formula	space group	functional	η_max of an ideal 0.5 μm thick solar cell (direct transitions only) [%]
GaSb4F13	I-4	ML-r2SCAN shifted to the HSE06 gap	0.0
Cs2K2SeO5	P42/mnm	ML-r2SCAN shifted to the HSE06 gap	0.0
RbHg(HF2)F4	P-1	ML-r2SCAN shifted to the HSE06 gap	6.0
KY2CuS4	Cmcm	ML-r2SCAN shifted to the HSE06 gap	9.9
Na6La3Ta10Nb5O45	P2/c	ML-r2SCAN shifted to the HSE06 gap	0.1
CrPWO6	P-31c	ML-r2SCAN+U shifted to the HSE06 gap	13.4
Ag2Bi2Al2S3Br8	P-62c	ML-r2SCAN+rVV10 shifted to the HSE06 gap	5.9
RbNaSnF6	Pna21	ML-r2SCAN shifted to the HSE06 gap	0.0
V12Si5O24	C2	ML-r2SCAN+U shifted to the HSE06 gap	25.5
C14H6Br2Bi2	P-1	ML-r2SCAN+rVV10 shifted to the HSE06 gap	10.0
B2SnF8	P-3m1	ML-r2SCAN shifted to the HSE06 gap	0.1
SrCa5Sb4	C2/m	ML-r2SCAN+rVV10 shifted to the HSE06 gap	12.7
Ba4SrFeSb2O12	I4/mmm	ML-r2SCAN+U shifted to the HSE06 gap	22.6
CuGaUSe3	Cmcm	ML-r2SCAN+rVV10 shifted to the HSE06 gap	22.0
La2Y4Ge3Te12	P4/n	ML-r2SCAN+rVV10 shifted to the HSE06 gap	21.9
C2H2CdClN3S	Pbcn	ML-r2SCAN+rVV10 shifted to the HSE06 gap	0.0
OH2	Pnma	ML-r2SCAN+rVV10 shifted to the HSE06 gap	0.0
HgCdNi2F8	Cmmm	ML-r2SCAN+U shifted to the HSE06 gap	0.0
Cu3Se2S	Cc	ML-r2SCAN+rVV10 shifted to the HSE06 gap	15.4
HgZnNi2F8	Cmmm	ML-r2SCAN+U shifted to the HSE06 gap	0.0
Li2Ca2USn2S10	C2/m	ML-r2SCAN+rVV10 shifted to the HSE06 gap	14.7
RbThHgTe3	Cmcm	ML-r2SCAN+rVV10 shifted to the HSE06 gap	25.5
KMn2Al2Cl11	C2/m	ML-r2SCAN+U+rVV10 shifted to the HSE06 gap	0.0
Sr(OH)Cl	Pnma	ML-r2SCAN shifted to the HSE06 gap	0.0